Estimates, from a fitted model

# ML-estimated coefficient of linear thermal expansion [ppm/K]; ML-estimated thermal conductivity [W/(m K)]
Na2BeAlAgO4: 12.3, 2.25
Pr2Ge2O7: 8.5, 2.16
Cs4Nd2CrSe4O20: 20.0, 1.18
C(WO4)2: 9.3, 3.20
Ge0.94Ga0.06: 8.1, 9.7
SrNdNiS0.15O3.85: 12.4, 2.37
Cr0.75Sb0.25: 12.5, 5.8
Mg3.49Y0.01Sb1.9Bi0.1: 22.3, 1.59
Sr2PtO3: 9.8, 3.73
Ir0.91Re0.09: 6.1, 83
TaC0.882N0.098: 6.7, 35.1
EuPd2B2N: 9.7, 11.7
MgZrO3: 8.3, 7.3
ScAgS2O8: 9.7, 1.67
Ni0.35Ca0.65O: 13.0, 5.8
Sc2Si2Te7: 12.6, 1.31
Mn0.3Fe0.7Pd: 13.8, 51
Ti5.7Zr0.3C5O: 8.7, 26.3
Ru3Si: 8.9, 18.6
CaGeOS2: 9.9, 2.07
CsSc(WO4)2: 9.4, 2.21
H2SiN: 19.2, 10.7
ZrSnF7: 13.9, 1.62
Mo2TiNZr2: 6.9, 15.5
K2Se2O7: 37.9, 1.51
Ho2W3Ti6: 7.1, 14.2
NaS3: 31.6, 1.61
Cu3O4: 8.2, 6.7
CuTiTeO6: 7.3, 5.1
Mg3.49Y0.01Sb1.7Bi0.3: 21.7, 1.44
Co2PtSe4 (Fd-3m): 11.2, 2.44
HoTa2Cl13: 28.5, 0.79